Surrogate-model predictions

{"formula": "cadmium(0001) on vanadium monoboride (111)", "xc": "surrogate r2SCAN+rVV10", "remark": "this method has passed no lab check, and failed one on pairs that react", "work of separation [J/m²]": 1.92}
{"formula": "Fd-3m germanium(111)/R-3m KHoS₂(0001) stack", "xc": "surrogate r2SCAN+rVV10", "work of separation [J/m²]": 0.33}